Approximate values: calculated results with some random noise added.

When the Ga-doped a-Ti0.50Si0.50/Si contact (sample 14, dopant on Si site 1 in plane 2, with 4 Si neighbors) is treated with approximate r2SCAN (VASP, relaxed), the segregation energy from the bulk is -0.6 eV.
Within the approximate HSE06 (VASP, unrelaxed) approximation, the segregation energy from the bulk for the As-doped a-Pt0.50Si0.50/Si contact (sample 1, dopant on Si site 1 in plane 1, with 4 Si neighbors) takes the value -0.74 eV.
Applied to Sb for Si in plane 1 (site 1, with 3 Ti and 3 Si as neighbours) at a contact of amorphous Ti0.50Si0.50 on Si, sample 7, approximate HSE06+SOC gives the segregation energy from the bulk as about -1.1 eV.
In the approximate r2SCAN (Ansatz, unrelaxed) description of Si-site P at the junction of amorphous Ti0.50(Si,Ge)0.50 with Si0.5Ge0.5 (sample no. 2, layer 5, site no. 1, local environment: 2 Ge, 2 Si), the segregation energy from the bulk is about -0.1 eV.
Approximate HSE06 (Ansatz, unrelaxed, k points: 2) segregation energy from the bulk for the Al-doped a-Ti0.50Si0.50/Si contact (sample 11, dopant on Si site 1 in plane 3, with 4 Si neighbors): -0.63 eV.
Our approximate r2SCAN (VASP, relaxed, force limit: 0.01) estimate of the segregation energy from the bulk for the B impurity occupying Si site 11 in the amorphous Ti0.33Si0.67 contact film on Si (sample 4, neighbouring atoms: 5 Ti and 3 Si) is -0.8 eV.
Using approximate r2SCAN (VASP, relaxed), we find that the segregation energy from the bulk for Si-site Al at the junction of amorphous Ti0.50(Si,Ge)0.50 with Si0.5Ge0.5 (sample no. 17, layer 4, site no. 1, local environment: 2 Ge, 2 Si) is about -0.30 eV.
